Surrogate-model predictions

Q: What does ML-estimated HSE06 give for Br on O's site next to N on O's site in monoclinic HfO2 (space group P21/c)?
A: The E_B (neutral) is 4.11 eV.